Surrogate-model predictions

ML-estimated HSE06 gives boron in place of one carbon atom paired with zinc at a carbon site in 4H-SiC an energy gain upon B_C(0) + Zn_C(+1) → B_C–Zn_C(+1) of 1.36 eV.
ML-r2SCAN predicts that Sb migration by the interstitial mechanism in ZrO2 (P21/c) (monoclinic, charge +1) has a migration barrier of 2.23 eV.
ML-HSE06 predicts that Fe on the Hf site paired with Na at a Hf site in monoclinic HfO2 (remark: shallow levels aren't counted) has a +1/0 level below the conduction band minimum of 5.14 eV.
ML-HSE06 predicts that S substituting for Ge in the first coordination shell of the B_Ge substitutional defect in SiGe, ordered as zinc blende (the real alloy is random) has a binding energy (attraction positive) for B_Ge(-1) + S_Ge(+2) → B_Ge–S_Ge(+1) of 0.46 eV.
ML-HSE06 gives one Ag atom in place of a host Hf atom paired with the Cd_Hf substitutional defect at nearest-neighbour distance in HfSiO4 (I41/amd) (remark: shallow levels aren't counted) a -3/-4 ionization level above the VBM of 2.34 eV.
estimated HSE06 gives Zr at a site normally held by Al adjacent to one Cu atom in an interstitial position in α-Al2O3 (remark: shallow levels aren't counted) a transition level above valence band (0/-1) of 7.24 eV.
surrogate HSE06 predicts that the first-neighbour pair formed by substitutional P on the O site and Mg on the Hf sublattice in HfZrO4 (Pc) (an ordered alloy) has a complex binding energy with E_F at mid-gap of 1.25 eV.
ML-HSE06 predicts that substitutional Mg on the Ga site directly beside Br substituting for N in wurtzite GaN has a binding energy of the neutral pair of 3.87 eV.
ML-HSE06 predicts that a Zr atom occupying a B site next to a missing B atom in h-BN (P63/mmc) has a binding energy of the pair in charge state -2 of 4.15 eV.
estimated HSE06 gives substitutional Bi on the Ge sublattice paired with interstitial O in germanium a binding energy associated with Bi_Ge(+1) + O_i(0) → Bi_Ge–O_i(+1) of 0.01 eV.
ML-predicted HSE06 gives the first-neighbour pair formed by a single Ag atom replacing La and Cr at an interstitial site in hexagonal La2O3 a binding energy for Ag_La(0) + Cr_i(+4) → Ag_La–Cr_i(+4) of 1.53 eV.
ML-predicted HSE06 predicts that a complex of a single Ti atom replacing O and one Se atom in place of a host O atom at nearest-neighbour separation in rutile TiO2 (P42/mnm) has an energy gain upon Se_O(+2) + Ti_O(+6) → Se_O–Ti_O(+8) of 0.09 eV.
surrogate HSE06 predicts that N in place of one O atom paired with Te at an O site in α-quartz SiO2 has a binding energy when E_F lies at the conduction band's bottom of 0.08 eV.
estimated HSE06 predicts that a nearest-neighbor pair of a Mg_Mo substitution and substitutional Mg on the Mo sublattice in bulk 2H-MoS2 has a neutral-state association energy of 1.48 eV.
ML-predicted r2SCAN predicts that Y on the Si site paired with a Si vacancy with charge +1 in Si (diamond-cubic) has a migration enthalpy of 2.53 eV.
estimated HSE06 predicts that P_N with a neighbouring V_N in charge state -1 in Si3N4 (β-phase) has a migration barrier of 4.89 eV.
ML-r2SCAN gives migration of interstitial Ar in Cu2O (Pn-3m) (cuprite, charge 0) a long-range migration barrier of 0.35 eV.
surrogate HSE06 predicts that a nearest-neighbor pair of a Li interstitial and Sn substituting for Zn in wurtzite ZnO (P63mc) has a binding energy (positive if they attract) (Fermi level at the conduction band's bottom) of 0.06 eV.
surrogate HSE06 gives the first-neighbour pair formed by the Al interstitial and Mg on the Al sublattice in wurtzite AlN (P63mc) a binding energy (positive if they attract) (between neutral defects) of 5.43 eV.
estimated HSE06 predicts that the Fe_Si substitutional defect next to Fe at an interstitial site in orthorhombic Si2N2O (remark: shallow levels aren't counted) has a thermodynamic charge transition level (+1/0) from the valence band of 1.19 eV.
ML-r2SCAN gives Sc_C–V_C pair carrying total charge -1 in C (diamond-cubic) a long-range migration barrier of 8.82 eV.
ML-predicted HSE06 predicts that the nearest-neighbour configuration of an interstitial Ni atom and the Be_Zn substitutional defect in cubic ZnSe (remark: shallow levels aren't counted) has a E(+2/+1) − E_VBM of 0.43 eV.
ML-estimated HSE06 predicts that the N_O-Ta_In pair in bixbyite In2O3 (remark: shallow levels aren't counted) has a +5/+3 thermodynamic level below the CBM of 1.95 eV.
estimated HSE06 predicts that the first-neighbour pair formed by Ti at a site normally held by Ge and substitutional F on the O site in hexagonal GeO2 has a binding energy (attraction positive) for F_O(-1) + Ti_Ge(0) → F_O–Ti_Ge(-1) of 0.33 eV.